Estimated by a model fitted to DFT

- hexagonal Si₃N₄(101̄0) on a cubic TlBr(110) substrate: ML-r2SCAN+rVV10 work of separation 1 J/m²
- Cmcm NiB(110) on I4/mmm XeF2(101): ML-r2SCAN+rVV10 (remark: this method failed a lab check: work of separation) work of separation 1.1 J/m²
- cubic Li₂S(110) on a tetragonal Bi₂OS₂(001) substrate: ML-r2SCAN+rVV10 work of separation 0.6 J/m²
- Heusler Co₂FeGa(100) on an emplectite BiCuS₂(001) substrate: ML-r2SCAN+rVV10 (remark: this method failed a lab check: work of separation) work of separation 1.9 J/m²
- tetragonal Mo₅Si₃(110) on a cubic Rb₃AuO(110) substrate: ML-r2SCAN+rVV10 (remark: this method failed a lab check: work of separation) work of separation 1.1 J/m²
- orthorhombic Ir₃Si₄(100) on a cubic KMgF₃(100) substrate: ML-r2SCAN+rVV10 (remark: this method failed a lab check: work of separation) work of separation 0.5 J/m²
- Au(111)/YPO₄(100) (zircon structure) interface: ML-r2SCAN+rVV10 (remark: this method failed a lab check: a work of adhesion's change between two substrates) work of separation 0.6 J/m²
- hexagonal Nb₂GaC(0001) on a cubic ZnSe(111)A substrate: ML-r2SCAN+rVV10 (remark: this method failed a lab check: work of separation) work of separation 2.3 J/m²
- C15 LuIr₂(110) on a cubic Nb₃Al₂C(110) substrate: ML-r2SCAN+rVV10 work of separation 5.2 J/m²
- Zn(0001)/VB(111) (CrB structure) interface: ML-r2SCAN+rVV10 (remark: this method has passed no lab check, and failed one on pairs that react) work of separation 2.5 J/m²
- cubic La(111) on a C15 MgCu₂(111) substrate: ML-r2SCAN+rVV10 work of separation 2.6 J/m²
- P4/mmm MnPt(001) on Pm-3m KZnF3(100): ML-r2SCAN+rVV10 (remark: this method failed a lab check: work of separation) work of separation 1.4 J/m²
- fcc Al(111) on a β-ThCl₄(100) substrate: ML-r2SCAN+rVV10 (remark: this method failed a lab check: work of separation) work of separation 0.2 J/m²
- Pm-3m TmIn3(111) on Pm-3m ZrRu(100): ML-r2SCAN+rVV10 work of separation 3.4 J/m²
- hexagonal La(0001) on a trigonal Sb₂Te(0001) substrate: ML-r2SCAN+rVV10 work of separation 2 J/m²
- P6/mmm HfB2(11-20) on P-3m1 SrMg2N2(10-11): ML-r2SCAN+rVV10 (remark: this method failed a lab check: work of separation) work of separation 2 J/m²